Estimates from a network trained on simulations for possibly hypothetical materials (not simulated directly):

Within ML-r2SCAN+rVV10 with HSE06 band edges, Ibam SiSe2(110) on P42/mnm SnO2(100) is found to have a valence offset (film less substrate) of 2.46 eV.
monoclinic Se4 Si1 Sr2 (P2₁/c, monoclinic) was studied in ML-r2SCAN+rVV10, where its mean electron mass equals 0.86 m_e.
bilayer TaSb2Se3 was studied in ML-r2SCAN+rVV10 (remark: this method failed a lab check), where its work of separation equals 0.342 J/m².
orthorhombic Ag1 In1 Po4 Sn1 (Imma, orthorhombic) was studied in ML-r²SCAN (remark: without LO-TO splitting), where its top optical phonon equals 156 cm-1.
amorphous Si61Sr39 oxynitride with 50% N was studied in ML-r2SCAN with HSE06's shift (remark: a learned potential made the glass; this method failed a lab check), where its predicted Tauc gap equals 4.45 eV.
triclinic Ba4 Ge6 Hf3 O24 Zr1(11-1) surface (P-1, triclinic) was studied in ML-r²SCAN, where its ionization energy equals 6.20 eV.
LaZn₄/ZnTe(110) was studied in ML-r²SCAN, where its interface energy equals 0.01 J/m².
Within ML-r2SCAN+rVV10, Pnma Li3PO4(100) on Fm-3m Au(100), fit 3 (remark: this method failed a lab check) is found to have a work of separation of 0.62 J/m².